According to ML-r²SCAN, amorphous Ge8Se69Si23 (remark: a learned potential made the glass) has a static dielectric constant of 6.19.
According to ML-r²SCAN, amorphous silicon aluminum germanium oxide (Si₀.₅₅Al₀.₃₅Ge₀.₁O₁.₈₂₅) (remark: a learned potential made the glass) has a static dielectric constant of 5.13.
At the ML-r²SCAN level, a-Te-Ge-As-Sb (29 at.% Ge, 24 at.% As and 9 at.% Sb, balance Te) (remark: a learned potential made the glass) shows a static dielectric constant of 26.5.
According to ML-r²SCAN, amorphous Si48Zr30Ti22 oxide (remark: a learned potential made the glass) has a static dielectric constant of 10.5.